Within ML-r2SCAN+rVV10, ScPd₃ (100) on top of Rb₂PtS₂ (011) is found to have a shortest interatomic distance across the interface of 2.48 Å.
LiSn₂(TaO₄)₃ [R3̄, rhombohedral] was studied in ML-r2SCAN shifted to the HSE06 gap, where its refractive index n in the crystallographic c direction at λ = 589 nm equals 2.08.